Throughout this document, values are a machine-learned model's estimates of what the named functional would produce, not calculations or measurements. Some random noise has been added.

For Se substituting for Si where YCu5 meets Si(001) (remark: an idealized interface), the segregation energy (minimum dopant energy over interface sites minus its energy within the semiconductor) expected from estimated r2SCAN is -2.5 eV.
Density functional theory with estimated HSE06 puts the pair binding strength (energy by which the neutral pair lies below its separate neutral constituents) for a complex of the Hf interstitial and substitutional Sc on the Si site at nearest-neighbour separation in silicon at about 2.4 eV.
Within the estimated r2SCAN approximation, the segregation energy per dopant atom for substitutional P at the Ge(111) face beneath a layer of Cr3Ge (remark: an idealized interface) takes the value -2.2 eV.
We consider Zr at an interstitial site in the interfacial region of Sc (hcp)/Ge(001) (remark: an idealized interface), for which the estimated r2SCAN segregation energy (dopant energy at the best interface site minus that inside the semiconductor) is about -1.7 eV.
For Li at a site normally held by W and a single Zn interstitial on neighbouring sites in WSe2 (P63/mmc), we find the estimated HSE06 neutral complex binding energy to be 2.6 eV.
For the Be_Ge substitutional defect and the Ag interstitial side by side in SiGe, the neutral binding energy (referenced to the two isolated neutral defects, positive if pairing is favoured) expected from estimated HSE06 is 1.5 eV.
Density functional theory with estimated HSE06 puts the neutral binding energy (referenced to the two isolated neutral defects, positive if pairing is favoured) for an extra W atom between lattice sites with the Cu_i defect as its nearest neighbour in Si at 0.6 eV.
The entry for a layer of Ag(111) on a substrate of W-ended tungsten carbide-type WC(0001) with Cl at a dose of 1.2e15 cm^-2 sandwiched between them (remark: not checked against measurements) records the estimated r2SCAN interfacial work of separation as 0.7 J/m².
For reference, the estimated HSE06 pair dissociation energy (energy needed to split the neutral pair into isolated neutral defects) for a single Sb atom replacing C and vanadium occupying one Si site in adjacent positions in the 3C-SiC lattice is 1.0 eV.
For a system consisting of the nearest-neighbour configuration of substitutional Re on the Ga site and one Br atom in place of a host N atom in GaN (P63mc), the estimated HSE06 defect-pair binding energy (all species neutral, positive for attraction) is about 0.9 eV.
The estimated HSE06 prediction for the binding energy (neutral pair relative to its separate neutral parts, positive if bound) of the 1NN complex of a single Ta interstitial with the S_N substitutional defect in wurtzite AlN is -0.4 eV.
If estimated r2SCAN is used for an overlayer of Ba(110) on bixbyite-type Sc2O3(110) with 1.25 ML of Al at the buried interface (remark: not checked against measurements), the resulting relaxed separation work (lower of the values for leaving the impurity on the film or on the substrate) is 0.7 J/m2.
System: an interstitial N atom and La substituting for Ge side by side in SiGe; functional: estimated HSE06; association energy (energy released on pairing, with all species neutral): about 2.5 eV.
If you need the relaxed work of adhesion for the Cu3Au(111)/IrO2(110) (rutile structure) interface with 2.5e14 atoms/cm² of F (remark: this method has passed no lab check, and failed one on pairs that react), estimated r2SCAN+rVV10 gives 2.0 J/m2.
The binding energy (energy released when two neutral defects form a neutral pair) obtained with estimated HSE06 for germanium with W on a host lattice site sitting right next to one La atom in place of a host Ge atom is 2.15 eV.
The bulk-to-interface transfer energy (dopant energy at the best interface site minus that in the semiconductor) obtained with estimated r2SCAN for Sc at an interstitial site at an interface site in the Tl/Si(001) stack (remark: an idealized interface) is about -1.7 eV.
We report the estimated HSE06 incremental interstitial binding energy for the defect in germanium made by adding an interstitial N atom to a vacant site bordered by three Sn in substitutional positions (remark: all defects neutral) as about 3.5 eV.
Our estimated HSE06 estimate of the binding energy (separated minus paired, all defects neutral) for the first-neighbour pair formed by one Nb atom in an interstitial position and an interstitial H atom in Cu2O (Pn-3m) is about 0.85 eV.
